Please note that all values here are machine-learned estimates of the indicated method's results, not actual calculations or measurements. Some random noise has been added.

With the estimated r²SCAN functional, the bulk-to-interface segregation energy for Al on a host lattice site at the boundary between Si(100) and a film of TaPt2 (remark: an idealized interface) works out to -1.8 eV.
Density functional theory with estimated HSE puts the binding energy for neutral pair from neutral constituents (> 0 is attractive) for Cu on Al's site next to interstitial Ti in rhombohedral LaAlO3 (R-3c) at about 8.4 eV.
The estimated HSE functional places the E_b (positive = bound) for neutral pair from neutral constituents for P on Ge's site next to Re on Ge's site in diamond-cubic Ge (Fd-3m) at 2.18 eV.
[estimated r²SCAN] The solute segregation energy (energy with the dopant at its preferred interface site less that with it in the semiconductor) for interstitial B at the plane of contact between VGe2 and SiGe(100) (remark: an idealized interface) is -3.2 eV.
Within estimated r2SCAN+rVV10, the relaxed work of adhesion for CuZn(110) deposited over O at 8.2 atoms per nm² on Pd2Si(10-11) (Fe2P type) (remark: this method has passed no lab check, and failed one on pairs that react) comes to 1.79 J/m^2.
Applied to the As–Zr complex (As_Ge–Zr_i) in zinc-blende Si0.5Ge0.5 (compositionally ordered alloy), estimated HSE gives the binding energy (positive if they attract) (between neutral defects) as 0.6 eV.
The value we adopt for the estimated r²SCAN relaxed separation energy per unit area of an overlayer of Mg(0001) on YF3(010) (β-YF3 type) with 5.4 atoms of N per square nanometre at the buried interface (remark: not checked against measurements) is 0.7 J/m^2.
The estimated r²SCAN number for the segregation energy per atom (most stable interface position minus a position inside the semiconductor) of As substituting for Si at the interface of Ag on Si(110) (remark: an idealized interface) is about -1.28 eV.
The best-site segregation energy obtained with estimated r²SCAN for the O interstitial at the boundary between SiGe(100) and a film of ScSi (remark: an idealized interface) is -2.4 eV.
With exchange and correlation described by estimated r²SCAN, the interface segregation energy (lowest-energy interface site minus semiconductor bulk site) for Be at a site normally held by Si placed at the a-HfSiO4-on-Si(100) interface (remark: an idealized interface; a learned potential made the glass) is about -0.8 eV.
For the work of separation (relaxed separated slabs minus the joined interface, per unit area, with the impurity on its preferred side) of an overlayer of W(110) on TiC(110) (rock salt type) with N at 6.9 atoms per nm² at the buried interface (remark: not checked against measurements), estimated r²SCAN yields 3.90 J/m^2.
The value we adopt for the estimated HSE binding energy Eb for neutral pair from neutral constituents (energy released on pairing) of Y replacing B paired with S replacing As in cubic BAs is about 1.92 eV.
